Pb (111) on top of Bi₂O₃ (010)
functional: ML-r2SCAN+rVV10 with HSE06 band edges
ΦBn: 1.12 eV